ML estimates (not first-principles results)

| Crystal | Method | Electron barrier height [eV] |
|---|---|---|
| YOF(0001)–Li(110) interface | ML-r2SCAN+rVV10 with HSE06 band edges | 1.20 |
| LaOBr(001)–Sn(100) interface | ML-r2SCAN+rVV10 with HSE06 band edges | 1.50 |
| CaF2(110)–Cu(001) interface | ML-r2SCAN+rVV10 with HSE06 band edges | 4.24 |
| ThO2(111)–Bi(0001) interface | ML-r2SCAN+rVV10 with HSE06 band edges | 3.07 |
| Sr2TiO4(001)–Pt3Sn(111) interface | ML-r2SCAN+rVV10 with HSE06 band edges | 1.11 |
| Ta2O5(100)–CuAu(101) interface | ML-r2SCAN+rVV10 with HSE06 band edges | 0.65 |
| LiTaO3(10−10)–Co(0001) interface | ML-r2SCAN+rVV10 with HSE06 band edges | 1.44 |
| Ba(110) on Nb2O5(110) (B-type pentoxide structure) | ML-r2SCAN+rVV10 with HSE06 band edges | 0.25 |
| Ca-terminated CaSnO3(010)–V(110) interface | ML-r2SCAN+rVV10 with HSE06 band edges | -0.06 |
| LaScO3(010)–Cr(110) interface | ML-r2SCAN+rVV10 with HSE06 band edges | 2.22 |
| Sc2Si2O7(110)–CoAl(110) interface | ML-r2SCAN+rVV10 with HSE06 band edges | 1.88 |
| BeAl2O4(100)–TiAl(101) interface | ML-r2SCAN+rVV10 with HSE06 band edges | 4.45 |
| Sc2O3(110)–Al(111) interface | ML-r2SCAN+rVV10 with HSE06 band edges | 1.45 |
| BaO-terminated BaZrO3(001)–Cu3Au(111) interface | ML-r2SCAN+rVV10 with HSE06 band edges | 2.09 |
| ZnO(11−20)–Cr(110) interface | ML-r2SCAN+rVV10 with HSE06 band edges | -0.31 |
| Rh(001) on LaInO3(010) (orthorhombic perovskite structure) | ML-r2SCAN+rVV10 with HSE06 band edges | 2.07 |
| corundum-structured In2O3(01−12)–TiN(001) interface | ML-r2SCAN+rVV10 with HSE06 band edges | -0.65 |
| HfGeO4(112)–Ni(111) interface | ML-r2SCAN+rVV10 with HSE06 band edges | 2.89 |
| Re(0001) on PbO(001) (litharge structure) | ML-r2SCAN+rVV10 with HSE06 band edges | 0.61 |
| Zn(0001) on KMgF3(110) (cubic perovskite structure) | ML-r2SCAN+rVV10 with HSE06 band edges | 3.14 |
| PbF2(110)–Ta(110) interface | ML-r2SCAN+rVV10 with HSE06 band edges | 2.19 |
| MgTiO3(10−14)–Bi(0001) interface | ML-r2SCAN+rVV10 with HSE06 band edges | 1.21 |
| TiN(001) on HfGeO4(001) (scheelite structure) | ML-r2SCAN+rVV10 with HSE06 band edges | 1.32 |
| rutile-structured SiO2(110)–CuZn(110) interface | ML-r2SCAN+rVV10 with HSE06 band edges | 3.31 |